Crystal  Space group  Functional  G-modulus [GPa]
RuAuSn₂  P3̄m1, No. 164  ML-r2SCAN+rVV10  42.5